These calculated values have been blurred a little, so none is exact

A complex of the Sn-on-Ga substitution and substitutional Fe on the Ga site at nearest-neighbour separation in hexagonal GaN was studied in approximate HSE06, where its pair binding energy for a Fermi level at mid-gap equals 0.44 eV.
The F interstitial in the first coordination shell of F at an interstitial site in 4H-SiC was studied in approximate HSE06, where its fixed-charge binding energy (q = -2) equals -0.05 eV.